Estimated by a model fitted to DFT

orthorhombic Pd2B(101) on a tetragonal Sn(100) substrate by ML-estimated r2SCAN+rVV10 -> work of separation 2.04 J/m²
TiSi(001) covered by Ce(001) by ML-estimated r2SCAN+rVV10 (remark: this method has passed no lab check, and failed one on pairs that react) -> work of separation 2.71 J/m²
rhombohedral ScCl3(0001) on a cubic Cs2TeCl6(111) substrate by ML-estimated r2SCAN+rVV10 -> work of separation 0.18 J/m²
cubic PrH2(110) on a cubic SnTe(110) substrate by ML-estimated r2SCAN+rVV10 (remark: this method failed a lab check: work of separation) -> work of separation 1.08 J/m²
orthorhombic GdGaO3(110) on an orthorhombic Si2N2O(110) substrate by ML-estimated r2SCAN+rVV10 -> work of separation 2.51 J/m²
hexagonal LaGa2(0001) on a hexagonal Ti2InN(0001) substrate by ML-estimated r2SCAN+rVV10 -> work of separation 3.91 J/m²
orthorhombic PdSi(101) on a rhombohedral KSmS2(0001) substrate by ML-estimated r2SCAN+rVV10 (remark: this method failed a lab check: work of separation) -> work of separation 0.32 J/m²
MoB(112) covered by Pt(111) by ML-estimated r2SCAN+rVV10 (remark: this method has passed no lab check, and failed one on pairs that react) -> work of separation 4.34 J/m²